Learned estimates of DFT results for real and hypothetical materials (not calculations)

We ran ML-DFT (r2SCAN) on cubic W<sub>3</sub>Mn<sub>20</sub>C<sub>6</sub> in Fm-3m, No. 225 and found that its electrical resistivity at 300 K is 137 uOhm cm.
We ran ML-DFT-PBEsol on Ti2C in P-3m1 and found that its electrical resistivity at 300 K is 28.0 uOhm cm.
When hexagonal RbAg<sub>3</sub>Fe<sub>2</sub> in P6/mmm, No. 191 is calculated with ML-DFT-PBEsol, the electrical resistivity at 300 K is 24.9 uOhm cm.
When Mo8Ir in I4/mmm is calculated with ML-DFT-PBEsol, the electrical resistivity at 300 K is 23.5 uOhm cm.
We ran ML-DFT-PBEsol on tetragonal MgLa<sub>4</sub> in I4/m, No. 87 and found that its electrical resistivity at 300 K is 101 uOhm cm.
When hexagonal Hf<sub>12</sub>Nb<sub>4</sub>Cd<sub>3</sub>B<sub>21</sub> in P-6m2, No. 187 is calculated with ML-DFT (r2SCAN), the electrical resistivity at 300 K is 20.6 uOhm cm.
When trigonal BaSnTe<sub>3</sub> in P-3m1, No. 164 is calculated with ML-DFT-PBEsol, the electrical resistivity at 300 K is 95 uOhm cm.
We ran ML-DFT (r2SCAN) on TbIr₃B₂ (terbium iridium boride) in P6/mmm and found that its electrical resistivity at 300 K is 49 uOhm cm.
We ran ML-DFT (r2SCAN) on orthorhombic La<sub>2</sub>Y<sub>6</sub>Mg in Pnnm, No. 58 and found that its electrical resistivity at 300 K is 193 uOhm cm.
We ran ML-DFT (r2SCAN) on Hf2CuAg3 in P4mm and found that its electrical resistivity at 300 K is 20.6 uOhm cm.
We ran ML-DFT-PBEsol on Sc3Cu4Si4 in Immm and found that its electrical resistivity at 300 K is 17.1 uOhm cm.
We ran ML-DFT-PBEsol on La2DyMg12Tl6 in P21/m and found that its electrical resistivity at 300 K is 50 uOhm cm.
We ran ML-DFT (r2SCAN) on hexagonal LaPt<sub>2</sub>Ti in P6<sub>2</sub>22, No. 180 and found that its electrical resistivity at 300 K is 91 uOhm cm.
When tetragonal VNiPt<sub>2</sub> in P4/mmm, No. 123 is calculated with ML-DFT-PBEsol, the electrical resistivity at 300 K is 14.1 uOhm cm.
When hexagonal Na<sub>3</sub>Mg<sub>3</sub>Ga<sub>11</sub>AgAu<sub>3</sub> in P-6m2, No. 187 is calculated with ML-DFT (r2SCAN), the electrical resistivity at 300 K is 23.7 uOhm cm.
We ran ML-DFT (r2SCAN) on orthorhombic ordered HfGa<sub>0.5</sub>Al<sub>0.5</sub> in Amm2, No. 38 and found that its electrical resistivity at 300 K is 23.4 uOhm cm.
We ran ML-DFT (r2SCAN) on orthorhombic Zr<sub>3</sub>VTe<sub>3</sub> in Cmcm, No. 63 and found that its electrical resistivity at 300 K is 97 uOhm cm.
We ran ML-PBEsol+SOC on orthorhombic TiGa<sub>3</sub>Sn<sub>2</sub> in Fmmm, No. 69 and found that its electrical resistivity at 300 K is 32.7 uOhm cm.
When LiSrSn in P-6m2 is calculated with ML-PBEsol+SOC, the electrical resistivity at 300 K is 65 uOhm cm.
We ran ML-PBEsol+SOC on rhombohedral YMg<sub>2</sub>ZrCu<sub>2</sub> in R-3m, No. 166 and found that its electrical resistivity at 300 K is 48 uOhm cm.
When cubic Nb<sub>4</sub>Si<sub>3</sub> in I-43d, No. 220 is calculated with ML-DFT-PBEsol, the electrical resistivity at 300 K is 65 uOhm cm.
When rhombohedral Be<sub>6</sub>Nb<sub>4</sub>CrFeNi in R-3m, No. 166 is calculated with ML-DFT-PBEsol, the electrical resistivity at 300 K is 72 uOhm cm.
We ran ML-DFT-PBEsol on cubic LiRhSn<sub>2</sub> in Fm-3m, No. 225 and found that its electrical resistivity at 300 K is 20.8 uOhm cm.
We ran ML-DFT (r2SCAN) on orthorhombic Zr<sub>5</sub>Pd<sub>2</sub>As<sub>2</sub> in Cmce, No. 64 and found that its electrical resistivity at 300 K is 129 uOhm cm.
When tetragonal Mg<sub>3</sub>Al<sub>11</sub>Re<sub>6</sub>Au<sub>3</sub> in P4mm, No. 99 is calculated with ML-DFT (r2SCAN), the electrical resistivity at 300 K is 27.2 uOhm cm.
We ran ML-PBEsol+SOC on tetragonal YAu<sub>2</sub>Ga<sub>2</sub> in P4/nmm, No. 129 and found that its electrical resistivity at 300 K is 26.0 uOhm cm.
We ran ML-DFT (r2SCAN) on orthorhombic Sb<sub>3</sub>Te<sub>2</sub> in Cmcm, No. 63 and found that its electrical resistivity at 300 K is 42.3 uOhm cm.
When trigonal CuAuTe<sub>2</sub> in P-3m1, No. 164 is calculated with ML-DFT (r2SCAN), the electrical resistivity at 300 K is 23.9 uOhm cm.
When monoclinic Al<sub>13</sub>Co<sub>15</sub>Ge<sub>3</sub>B<sub>8</sub> in C2/m, No. 12 is calculated with ML-DFT-PBEsol, the electrical resistivity at 300 K is 29.8 uOhm cm.
When orthorhombic HoPtGa in Pnma, No. 62 is calculated with ML-DFT (r2SCAN), the electrical resistivity at 300 K is 34.5 uOhm cm.
When monoclinic Sr<sub>2</sub>CaAu<sub>2</sub>N<sub>2</sub> in P2<sub>1</sub>/m, No. 11 is calculated with ML-DFT (r2SCAN), the electrical resistivity at 300 K is 44.3 uOhm cm.
We ran ML-DFT (r2SCAN) on hexagonal DyTiB<sub>4</sub> in P6/mmm, No. 191 and found that its electrical resistivity at 300 K is 9.3 uOhm cm.